ML-HSE06 on a learned potential's paths gives Vac_U migration in Rb2KUF6 (space group P2_1/c) (ion charge: 1, path: the easiest) a migration barrier of 1.84 eV.
ML-r2SCAN on a learned potential's paths predicts that Vac_Tl migration in TlBS2 (space group I-42d) (ion charge: 1, path: the easiest) has a migration barrier of 0.44 eV.
ML-r2SCAN+U on a learned potential's paths gives Vac_Cl migration in C6H3ClN2O4 (space group P2_12_12_1) (ion charge: 3, path: the easiest) a migration barrier of 0.93 eV.
ML-r2SCAN on a learned potential's paths gives Ca hopping between interstitial positions in CaNd2O6 (space group C2/m) (ion charge: 2, path: the easiest) a migration barrier of 0.77 eV.
ML-HSE06 on a learned potential's paths gives Vac_Ga migration in Ga2O3 (space group R-3c) (ion charge: 3, path: the easiest) a migration barrier of 1.62 eV.
ML-r2SCAN on a learned potential's paths predicts that Vac_Sb migration in LaSbF8 (space group P2_1/m) (ion charge: 1, path: the easiest) has a migration barrier of 2.06 eV.
ML-HSE06 on a learned potential's paths gives Vac_Hf migration in HfSi2O6 (space group Pbcn) (ion charge: 2, path: the easiest) a migration barrier of 2.98 eV.
ML-r2SCAN+rVV10 on a learned potential's paths gives Cu hopping between interstitial positions in Cu2NbGaTe4 (space group I-42m) (ion charge: 1, path: the easiest) a migration barrier of 0.21 eV.